{"formula": "Pb12Se4S7O", "sg": "Pmn21", "xc": "ML-r2SCAN", "optical permittivity ε_opt": 13}
{"formula": "Zr4Zn15Cu4As15", "sg": "P21/c", "xc": "ML-r2SCAN", "remark": "without LO-TO splitting", "highest optical phonon frequency at Γ [1/cm]": 263}
{"formula": "Y3Au4Ga7(11-1) slab", "sg": "C2/m", "xc": "ML-r2SCAN", "specific surface energy [J/m^2]": 1.1}
{"formula": "Mg3Ga6Si2GeN12", "sg": "Cmc21", "xc": "ML-r2SCAN+rVV10", "CBM effective mass [m_0]": 0.27}
{"formula": "HgI2 (001) (P42/nmc) on top of Mg2Si (110) (Fm-3m)", "xc": "ML-r2SCAN+rVV10", "remark": "this method failed a lab check", "separation work [J/m^2]": 0.7}
{"formula": "CsSc2FeTe2S9", "sg": "Cmc21", "case": "carriers: electrons", "xc": "ML-HSE06 with spin-orbit coupling where it matters, over all directions", "CBM effective mass [m_0]": 7}
{"formula": "Cmcm ZrSi2(001) on P63/mmc K3Sb(10-10)", "xc": "ML-r2SCAN+rVV10", "remark": "this method failed a lab check", "separation work [J/m^2]": 0.7}
{"formula": "Im-3m Na(100) on I4/mmm SrGa4(112)", "xc": "ML-r2SCAN+rVV10", "remark": "this method failed a lab check", "separation work [J/m^2]": 0.8}